These calculated values have been blurred a little, so none is exact

4H-SiC (P63mc), F on C's site next to vanadium (V, which isn't a vacancy) on Si's site
functional: approximate HSE
pairing energy for (F_{C}–vanadium_{Si})²⁺ formed from F_{C}⁺ + vanadium_{Si}⁺ (> 0 is attractive): 1.56 eV

fcc Al, Al-site Au with an adjacent Al vacancy
functional: approximate r2SCAN
long-range migration barrier (in all three dimensions): 0.04 eV

polar orthorhombic HfO2, Mg_Hf substitutional defect with a single Y atom replacing Hf as its nearest neighbour
functional: approximate HSE06
pair binding energy for a Fermi level at the conduction band's bottom: -0.21 eV

zinc-blende GaAs, nearest-neighbor pair of substitutional Ga on the As sublattice and a Be atom occupying a Ga site
functional: approximate HSE06
binding energy (positive if they attract) (Fermi level at the valence band's top): 0.76 eV

germanium, V_Ge vacancy beside N at a Ge site
functional: approximate HSE06
Fermi-level-dependent binding energy at the valence band's top: 1.25 eV

SiGe, ordered as zinc blende (the real alloy is random), complex of one Sb atom in place of a host Si atom and the Sb-on-Si substitution at nearest-neighbour separation
functional: approximate HSE06
neutral-state association energy: 0.26 eV

β-Si3N4, Ge_Si substitution
functional: approximate HSE06
0/-2 level, VBM-referenced: 4.5 eV

wurtzite AlN (P63mc), Ge_Al substitutional defect adjacent to a single Li atom replacing Al
functional: approximate HSE06
0/-1 charge-state transition energy above the VBM: 1.07 eV